Estimated by a model fitted to DFT

Calculations on tetragonal Cu₂ZnSiTe₄(001) grown on tetragonal Cu₂CdSiTe₄(001) with ML-r2SCAN+rVV10 yield a work of separation (WoS) of 0.58 J/m2.
Calculations on cubic Ag(110) grown on tetragonal Nb₃Si(100) with ML-r2SCAN+rVV10 yield a work of separation (WoS) of 2.52 J/m2.
With ML-r2SCAN+rVV10, we obtain for I4/mmm MoSi2(110) on R-3 ZnGeO3(0001) (remark: this method failed a lab check: work of separation) a work of separation (WoS) of 1.16 J/m2.
Calculations on rhombohedral PtTe(0001) grown on tetragonal SnO₂(110) with ML-r2SCAN+rVV10 (remark: this method failed a lab check: work of separation) yield a work of separation (WoS) of 0.49 J/m2.
With ML-r2SCAN+rVV10, we obtain for rhombohedral Ni₃S₂(213̄1) grown on orthorhombic TaB(001) a work of separation (WoS) of 2.72 J/m2.
Calculations on tetragonal Pt₃Ge(101) grown on hexagonal Hf(101̄1) with ML-r2SCAN+rVV10 yield a work of separation (WoS) of 5.03 J/m2.
Calculations on F-43m ZnSe(100) on P-43m Cu3TaS4(110) with ML-r2SCAN+rVV10 yield a work of separation (WoS) of 0.62 J/m2.
With ML-r2SCAN+rVV10, we obtain for monoclinic CuAl(101̄) grown on tetragonal Pa(101) a work of separation (WoS) of 3.22 J/m2.
With ML-r2SCAN+rVV10, we obtain for hexagonal HfB₂(101̄1) grown on orthorhombic W₂C(101) a work of separation (WoS) of 4.33 J/m2.
With ML-r2SCAN+rVV10, we obtain for cubic LaRu₂(110) grown on hexagonal WC(112̄0) a work of separation (WoS) of 4.59 J/m2.
With ML-r2SCAN+rVV10, we obtain for Cmcm ZrGe2(010) on Pa-3 CuS2(100) a work of separation (WoS) of 2.55 J/m2.
Calculations on rhombohedral PtTe(0001) grown on cubic Co(100) with ML-r2SCAN+rVV10 yield a work of separation (WoS) of 1.88 J/m2.